Crystal; Functional; Remark; ⟨CN_cation⟩
amorphous Ti48Ir28Ta24 oxide; ML-r2SCAN+rVV10; a learned potential made the glass; 5.4
Ti0.66Zr0.25Hf0.09Ox glass; ML-r2SCAN+rVV10; a learned potential made the glass; 6.0
hafnium tungsten boron oxynitride glass (Hf0.46W0.3B0.24O1.159N0.681); ML-r2SCAN+rVV10; a learned potential made the glass; 5.1
Bi0.57Pb0.43O1.28 glass; ML-r2SCAN+rVV10; a learned potential made the glass; 4.4
Hf0.68Na0.32O1.52 glass; ML-r2SCAN+rVV10; a learned potential made the glass; 6.0
Ge0.54Bi0.46O1.77 glass; ML-r2SCAN+rVV10; a learned potential made the glass; 4.8
aluminum strontium oxynitride glass (Al0.78Sr0.22O1.135N0.17); ML-r2SCAN+rVV10; a learned potential made the glass; 4.8
amorphous Se57Zn36In7 oxide; ML-r2SCAN+rVV10; a learned potential made the glass; 4.3
La0.77Ta0.19Al0.04O1.69 glass; ML-r2SCAN+rVV10; a learned potential made the glass; 6.5
Ti0.47Hf0.4Ta0.13O2.06 glass; ML-r2SCAN+rVV10; a learned potential made the glass; 6.0
amorphous Y48Co35Ca17 oxide; ML-r2SCAN+rVV10; a learned potential made the glass; 5.6
Si0.53Zr0.47Ox glass; ML-r2SCAN+rVV10; a learned potential made the glass; 4.9